Surrogate-model predictions

## Pm-3m ScAl3(110) on C2/m Ti8Se3(20-1)
ML-estimated r²SCAN+rVV10 results
interfacial work of separation: 3.29 J m-2

## nickel disilicide (111) [Fm-3m]/rubidium auride (110) [Pm-3m] interface
ML-estimated r²SCAN+rVV10 results
remark: this method failed a lab check: work of separation
interfacial work of separation: 1.21 J m-2

## I41/a BaMoO4(112) on Cmc21 K2Se3(010)
ML-estimated r²SCAN+rVV10 results
interfacial work of separation: 0.45 J m-2

## CoPt(001) [P4/mmm]/HoTl(111) [Pm-3m] interface
ML-estimated r²SCAN+rVV10 results
interfacial work of separation: 3.73 J m-2